# Neural-network predictions

## Si0.78125Ge0.21875/Si0.0625Ge0.90625Sn0.03125 on Cd0.625Mg0.375S(110)
ML-HSE06 + SOC results
remark: this method failed a lab check
hole barrier from the first layer into the second: -0.45 eV

## trigonal Al$_3$Te$_9$Pd$_2$Au$_4$ in P$\bar{3}$m1
ML-r²SCAN+rVV10 results
estimated band gap: 0.00 eV

## rhombohedral TeSe$_2$ in R$\bar{3}$m, Br$_{\mathrm{i}}$ defect, in the growth that favours it most
ML-r²SCAN+rVV10 with HSE06 band edges results
remark: further charges may be stable
formation energy with Fermi level in mid gap: 1.25 eV

## Si$_{10}$As$_{10}$Sb$_{26}$Te$_{10}$S$_{44}$ glass (at.%)
an ML model of a learned potential results
density: 3.81 g/cm³

## tetragonal PIrPd$_4$O$_3$ in P4/mmm
ML-r²SCAN results
bulk modulus: 191 GPa

## BaHf$_{0.5}$Ge$_{0.5}$O$_3$/LaScO$_3$ interface, coherently strained to (001)-oriented SrTiO$_3$
an ML model of a dielectric-dependent hybrid + SOC results
remark: this method failed a lab check
hole barrier from the first layer into the second: -0.47 eV

## HfO$_2$/crystalline Os$_3$Nb interface
ML-r²SCAN results
remark: a learned potential made the glass
unrelaxed work of separation: 2.72 J/m²

## orthorhombic Nb$_5$Rh$_6$Sn in Cmmm, (150) slab
ML-RPBE results
adsorption energy of H by RPBE: -0.66 eV